# Approximate values from a learned model for known or invented materials

1. P4/nmm CaHI(001) on Amm2 BaTiO3(100): ML-r2SCAN+rVV10 with HSE06 band edges band offset VBM(CaHI) − VBM(BaTiO3) 0.3 eV
2. 1L MoTe2–amorphous Zn0.9Si0.1O1.1 interface: ML-r2SCAN with hybrid band edges (remark: a learned potential made the glass; this method failed a lab check) band offset CBM(Zn0.9Si0.1O1.1) − CBM(MoTe2) 0.3 eV
3. orthorhombic C2H6N4O4VRb (Fdd2): ML-r2SCAN+rVV10 (remark: without LO-TO splitting) highest optical phonon frequency at Γ 3622 cm⁻¹
4. AuSb2 on top of GaP(100): ML-r2SCAN with HSE06 band edges (remark: this method failed a lab check) Schottky barrier Φ_n 1.3 eV
5. AgHg2InSe4 (Cm): ML-r²SCAN rigidity modulus 12 GPa
6. rutile-type IrO2(101)/TiN(001) interface: ML-r2SCAN+rVV10 (remark: this method failed a lab check) interfacial cleavage energy 3.0 J/m²
7. trigonal Ca4Ga9Pt3 (P-3): ML-r²SCAN plasma frequency ω_p 3.4 eV
8. trigonal Al5Co2Ni4Os (P31), Os_Co + Co_Os antisite pair, charge: 0: ML-r²SCAN formation energy of a close antisite pair -0.1 eV